Estimated by a model fitted to DFT

MoSi2-type TaNi<sub>2</sub> (110) on tetragonal Pr<sub>2</sub>O<sub>2</sub>Te (103) by estimated r2SCAN+rVV10 (remark: this method failed a lab check: work of separation) => W<sub>sep</sub> 1.8 J/m2
I41/amd Sn(100) on P6/mmm LaZn5(11-21) by estimated r2SCAN+rVV10 => W<sub>sep</sub> 1.8 J/m2
cubic GaAs (110) on rhombohedral MoS<sub>2</sub> (0001) by estimated r2SCAN+rVV10 => W<sub>sep</sub> 0.3 J/m2
trigonal Ti<sub>3</sub>O (0001) on CsCl-type TmTl (100) by estimated r2SCAN+rVV10 => W<sub>sep</sub> 3.4 J/m2
cubic NiAl (110) on tetragonal TiAl (001) by estimated r2SCAN+rVV10 => W<sub>sep</sub> 4.1 J/m2
hexagonal Co (10-11) on TiSi<sub>2</sub> (010) [Fddd] by estimated r2SCAN+rVV10 => W<sub>sep</sub> 3.9 J/m2
δ-ZnCl<sub>2</sub> (100) on orthorhombic Cu<sub>2</sub>CdGeS<sub>4</sub> (010) by estimated r2SCAN+rVV10 => W<sub>sep</sub> 0.7 J/m2
Fm-3m CoSi2(111) on I41/a CaWO4(112) by estimated r2SCAN+rVV10 (remark: this method failed a lab check: work of separation) => W<sub>sep</sub> 0.8 J/m2
bcc W (110) on bcc Ta (111) by estimated r2SCAN+rVV10 => W<sub>sep</sub> 5.3 J/m2
Im-3m Mo(111) on Pm-3m CuAu3(100) by estimated r2SCAN+rVV10 => W<sub>sep</sub> 3.8 J/m2
Cmcm ZrGe2(021) on Pnma SrNbO3(100) by estimated r2SCAN+rVV10 => W<sub>sep</sub> 2 J/m2
cubic Mo<sub>3</sub>Ga (110) on cubic ZnGa<sub>2</sub>O<sub>4</sub> (110) by estimated r2SCAN+rVV10 (remark: this method failed a lab check: work of separation) => W<sub>sep</sub> 2.5 J/m2
P63/mmc Ti3Al(0001) on P6/mmm YB2(10-10) by estimated r2SCAN+rVV10 => W<sub>sep</sub> 5.1 J/m2
monoclinic Ni<sub>3</sub>Sn<sub>4</sub> (100) on orthorhombic Bi<sub>2</sub>GeO<sub>5</sub> (100) by estimated r2SCAN+rVV10 (remark: this method failed a lab check: work of separation) => W<sub>sep</sub> 1.3 J/m2
cubic HfB<sub>12</sub> (110) on cubic Nb<sub>3</sub>Pt (110) by estimated r2SCAN+rVV10 => W<sub>sep</sub> 6 J/m2
hexagonal AlN (10-10) on rock-salt NaI (100) by estimated r2SCAN+rVV10 => W<sub>sep</sub> 0.5 J/m2